{"compound": "SrMgMnSnO6", "space_group": "Pmn2_1", "method": "ML-DFT-r2SCAN", "remark": "without LO-TO splitting", "highest Γ-point phonon frequency [cm^-1]": 741}
{"compound": "Rb2BiMoO4(AsO4)", "space_group": "P2_1/c", "method": "ML-DFT-r2SCAN", "remark": "without LO-TO splitting", "highest Γ-point phonon frequency [cm^-1]": 943}
{"compound": "TiCoOsAl intermetallic", "space_group": "I4/m", "method": "ML-DFT-r2SCAN", "remark": "without LO-TO splitting", "highest Γ-point phonon frequency [cm^-1]": 362}
{"compound": "PtAlNpS3 (platinum aluminum neptunium sulfide)", "space_group": "Cmcm", "method": "ML-DFT-r2SCAN", "remark": "without LO-TO splitting", "highest Γ-point phonon frequency [cm^-1]": 419}
{"compound": "CaCuTe2MoO9", "space_group": "C2/c", "method": "ML-DFT-r2SCAN", "remark": "without LO-TO splitting", "highest Γ-point phonon frequency [cm^-1]": 898}
{"compound": "Sr2HOBr", "space_group": "P3m1", "method": "ML-r2SCAN+rVV10", "remark": "without LO-TO splitting", "highest Γ-point phonon frequency [cm^-1]": 1030}
{"compound": "SrB2S4", "space_group": "P4/nbm", "method": "ML-DFT-r2SCAN", "remark": "without LO-TO splitting", "highest Γ-point phonon frequency [cm^-1]": 803}
{"compound": "Cu3As5O12", "space_group": "P1", "method": "ML-r2SCAN+D4", "remark": "without LO-TO splitting", "highest Γ-point phonon frequency [cm^-1]": 865}
{"compound": "LiNbCu2Se2S2", "space_group": "P-1", "method": "ML-r2SCANh", "remark": "without LO-TO splitting", "highest Γ-point phonon frequency [cm^-1]": 448}
{"compound": "BaSrMg2Fe2F14", "space_group": "P2_1", "method": "ML-r2SCAN+U", "remark": "without LO-TO splitting", "highest Γ-point phonon frequency [cm^-1]": 592}
{"compound": "plutonium(III) phosphate monazite", "method": "ML-DFT-r2SCAN", "remark": "without LO-TO splitting", "highest Γ-point phonon frequency [cm^-1]": 1103}
{"compound": "magnesium titanate", "space_group": "R-3", "method": "ML-PBE0", "remark": "without LO-TO splitting", "highest Γ-point phonon frequency [cm^-1]": 724}
{"compound": "Fr2PtF6 (francium platinum fluoride)", "space_group": "P-3m1", "method": "ML-DFT-r2SCAN", "remark": "without LO-TO splitting", "highest Γ-point phonon frequency [cm^-1]": 577}
{"compound": "cubic double perovskite Ba2BiSbO6", "method": "ML-DFT-r2SCAN", "remark": "without LO-TO splitting", "highest Γ-point phonon frequency [cm^-1]": 698}
{"compound": "Sr2RuNbO6 (strontium ruthenium niobium oxide)", "space_group": "R-3", "method": "ML-PBEsol+U", "remark": "without LO-TO splitting", "highest Γ-point phonon frequency [cm^-1]": 799}
{"compound": "Cs4CaBr6", "space_group": "R-3c", "method": "ML-r2SCAN+rVV10", "remark": "without LO-TO splitting", "highest Γ-point phonon frequency [cm^-1]": 193}
{"compound": "FrCuGaF6", "space_group": "P21/c", "method": "ML-DFT-r2SCAN", "remark": "without LO-TO splitting", "highest Γ-point phonon frequency [cm^-1]": 590}
{"compound": "C6H4Ag2AsNO6", "space_group": "P2_1", "method": "ML-DFT-r2SCAN", "remark": "without LO-TO splitting", "highest Γ-point phonon frequency [cm^-1]": 3421}
{"compound": "NiSc2SbO6", "space_group": "P-31m", "method": "ML-r2SCAN+U", "remark": "without LO-TO splitting", "highest Γ-point phonon frequency [cm^-1]": 626}
{"compound": "CoRu11O48", "space_group": "P1", "method": "ML-r2SCAN+U", "remark": "without LO-TO splitting", "highest Γ-point phonon frequency [cm^-1]": 1181}
{"compound": "Co(PtF4)F", "space_group": "C2/c", "method": "ML-r2SCAN+U", "remark": "without LO-TO splitting", "highest Γ-point phonon frequency [cm^-1]": 609}
{"compound": "CaZr2O2N2", "space_group": "Pmmn", "method": "ML-DFT-r2SCAN", "remark": "without LO-TO splitting", "highest Γ-point phonon frequency [cm^-1]": 745}
{"compound": "Sr2Zr2Ti2Fe2O13", "space_group": "Ccce", "method": "ML-r2SCAN+U", "remark": "without LO-TO splitting", "highest Γ-point phonon frequency [cm^-1]": 823}
{"compound": "Lu7Al8GeB7Ir23", "space_group": "Pm-3m", "method": "ML-DFT-r2SCAN", "remark": "without LO-TO splitting", "highest Γ-point phonon frequency [cm^-1]": 581}